Output of a DFT surrogate for real and hypothetical materials (not simulated directly)

* TiAuPd (I4mm): ML-DFT (r2SCAN) imaginary part of the interband dielectric function at 1 eV 18.4